- GaInAg2O4 [P-3m1, trigonal], Co_Ga: ML-hybrid DFT (HSE06) (remark: further charges may be stable) (0/+1) level relative to the valence band maximum 0.17 eV